Surrogate-model predictions

YbSi2(11-20) [P6/mmm]/GaS(0001) [P6_3/mmc] interface; surrogate r2SCAN+rVV10 (remark: this method failed a lab check: work of separation); work per unit area to separate the interface into two free surfaces 0.49 J/m2